Estimates from a network trained on simulations (not first-principles results)

We ran ML-r2SCAN meta-GGA on neutral V_O in C15H12N2O [P-1, #2] (O-rich) and found that its formation energy E_f is 3.12 eV.
We ran ML-r2SCAN meta-GGA on neutral V_Zr in Zr-Cu-Zn compound Zr2CuZn2 [C2/m, #12] (Zr-rich) and found that its formation energy E_f is 2.77 eV.
When neutral V_Te in tungsten telluride W2Te3 [C2/m, #12] (Te-rich) is calculated with ML-r2SCAN+rVV10, the formation energy E_f is 2.28 eV.
When a neutral Ce vacancy in CePt [P4/nmm] (Ce-rich) is calculated with ML-r2SCAN meta-GGA, the formation energy E_f is 2.72 eV.
When neutral V_Sr in strontium zinc germanide SrZnGe [P63mc, #186] (Sr-rich) is calculated with ML-r2SCAN meta-GGA, the formation energy E_f is 2.72 eV.
We ran ML-r2SCAN meta-GGA on a neutral O vacancy in Ba16Sr7HgU8O48 [I4/mmm] (O-rich) and found that its formation energy E_f is 2.01 eV.
When neutral V_Al in uranium trialuminide (UAl3) [P63/mmc, #194] (Al-rich) is calculated with ML-r2SCAN meta-GGA, the formation energy E_f is 1.83 eV.
We ran ML-r2SCAN meta-GGA on neutral V_Hg in Ga3Hg4In2RbS6Se6 [P1, #1] (Hg-rich) and found that its formation energy E_f is 1.95 eV.